Estimates, from a fitted model

Columns: ML-estimated direct gap E_g^d [eV]; ML-estimated Debye temperature [K]; ML-estimated modulus of rigidity [GPa]; ML-estimated thermal conductivity [W/(cm K)]
LaSc2C3N7 = 3.81, 450, 41, 0.0391
TiMnAg2O4 = 2.14, 320, 35, 0.0165
Na2Zn3SnP4 = 1.43, 310, 26, 0.0219
GeS0.9Se0.1 = 1.57, 270, 22, 0.0146
Rb1.64Cs0.36PdC2 = 2.77, 180, 13, 0.0209
Cs3Bi1.9Sb0.1Br9 = 2.78, 120, 7.1, 0.00231
Ga4SiC4 = 2.60, 590, 100, 0.096
Li3EuCl6 = 2.93, 260, 14, 0.0143